| Crystal | System | Theory | Result |
|---|---|---|---|
| YGa2 on 3C-SiC(110) | - | ML-r²SCAN | interface energy 2.07 J/m2 |
| body-centered cubic Nb | Ge at infinite dilution | ML-r²SCAN | impurity solution energy relative to its pure element -1.02 eV |